# Output of a DFT surrogate (not first-principles results)

Pr2MgNiO6 (P63mc, hexagonal), at a temperature of 300 K by ML-r2SCAN -> frequency at which the normalised accumulated lattice thermal conductivity reaches 90% 329 cm⁻¹
KCu2PSe4 (P213, cubic), at a temperature of 300 K by ML-r2SCAN+rVV10 -> frequency at which the normalised accumulated lattice thermal conductivity reaches 90% 82 cm⁻¹